1. Be₃In₃GaB₂Se₁₂ (I4̄): ML-DFT (PBEsol) Young's modulus 74 GPa
2. Rh₃PtGeS₂ (R3̄m): ML-DFT (r2SCAN) Young's modulus 161 GPa
3. Pd₃Ir₂B₃ (Cmcm): ML-DFT (r2SCAN) Young's modulus 170 GPa
4. VMnRuZn (F4̄3m): ML-DFT (r2SCAN) Young's modulus 151 GPa